Approximate values from a learned model (not calculations).

When La8Sc5Mn4Be15Sn4 in Imm2 is calculated with ML-DFT (r2SCAN), the DOS at E_F is 0.523 per eV per atom.